## amorphous P82N11Mo7
ML-DFT (r2SCAN) results
remark: a learned potential made the glass
formation energy: -0.09 eV/atom

## a-Te72As16Si12
ML-DFT (r2SCAN) results
remark: a learned potential made the glass
static dielectric constant: 22.3